Surrogate-model predictions

* Pm-3m Ca3SnO(110) on Pmmm KAuO2(011): ML-predicted r2SCAN+rVV10 W_sep 1.19 J/m²
* film of cubic HfRu(110) on hexagonal Cd(10-11): ML-predicted r2SCAN+rVV10 W_sep 2.5 J/m²
* Pm-3m NdHg(110) on F-43m BeS(110): ML-predicted r2SCAN+rVV10 (remark: this method failed a lab check: work of separation) W_sep 0.98 J/m²
* film of tetragonal YPO4(100) on cubic BeS(111)A: ML-predicted r2SCAN+rVV10 W_sep 1.19 J/m²
* film of bcc Mo(110) on orthorhombic Sc2Se3(001): ML-predicted r2SCAN+rVV10 (remark: this method failed a lab check: work of separation) W_sep 1.84 J/m²
* P42/mnm GeO2(100) on I-42d CuAlTe2(110): ML-predicted r2SCAN+rVV10 W_sep 0.87 J/m²
* film of cubic Ca(110) on cubic Ca3SnO(110): ML-predicted r2SCAN+rVV10 (remark: this method failed a lab check: work of separation) W_sep 1.08 J/m²
* P-6m2 LiPd(10-11) on P63mc GaN(10-10): ML-predicted r2SCAN+rVV10 (remark: this method failed a lab check: work of separation) W_sep 1.98 J/m²
* film of tetragonal MoSi2(110) on cubic NaF(100): ML-predicted r2SCAN+rVV10 (remark: this method failed a lab check: work of separation) W_sep 0.56 J/m²
* film of rhombohedral Sb(0001) on bcc Ta(100): ML-predicted r2SCAN+rVV10 W_sep 2.63 J/m²
* film of cubic HoTl(111) on rhombohedral MgB9N(0001): ML-predicted r2SCAN+rVV10 (remark: this method failed a lab check: work of separation) W_sep 2.79 J/m²
* film of fcc Pt(111) on orthorhombic InS(100): ML-predicted r2SCAN+rVV10 (remark: this method failed a lab check: work of separation) W_sep 1.38 J/m²
* film of η′-Cu6Sn5(100) on marcasite-type CuSe2(010): ML-predicted r2SCAN+rVV10 W_sep 1.15 J/m²
* film of cubic SrF2(110) on tetragonal SrHBr(001): ML-predicted r2SCAN+rVV10 W_sep 0.2 J/m²
* film of cubic FeSi(100) on cubic CaTe(100): ML-predicted r2SCAN+rVV10 W_sep 1.51 J/m²
* Fm-3m NbN(100) on P4/nmm Ba2OTe(001): ML-predicted r2SCAN+rVV10 (remark: this method failed a lab check: work of separation) W_sep 0.67 J/m²
* Cu(001)–CeO2(110) interface: ML-predicted r2SCAN+rVV10 (remark: this method failed a lab check: a work of adhesion's change between two substrates) W_sep 1.3 J/m²
* film of tetragonal InBi(001) on tetragonal Cu2ZnGeSe4(001): ML-predicted r2SCAN+rVV10 (remark: this method failed a lab check: work of separation) W_sep 0.38 J/m²
* film of pyrochlore Bi2Ru2O7(100) on cubic ZnS(110): ML-predicted r2SCAN+rVV10 (remark: this method failed a lab check: work of separation) W_sep 0.85 J/m²
* Pnnm NiSb2(010) on I4/mmm TiAl3(001): ML-predicted r2SCAN+rVV10 W_sep 2.33 J/m²
* Rh(111)–MgF2(100) interface: ML-predicted r2SCAN+rVV10 (remark: this method failed a lab check: a work of adhesion's change between two substrates) W_sep 0.45 J/m²
* P-3m1 PtSe2(0001) on Fddd TiGe2(010): ML-predicted r2SCAN+rVV10 W_sep 0.64 J/m²
* P4/mmm CoPt(001) on P42/mnm RuO2(101): ML-predicted r2SCAN+rVV10 W_sep 3.38 J/m²
* film of cubic Ba3SnO(100) on rhombohedral YI3(0001): ML-predicted r2SCAN+rVV10 (remark: this method failed a lab check: work of separation) W_sep 0.61 J/m²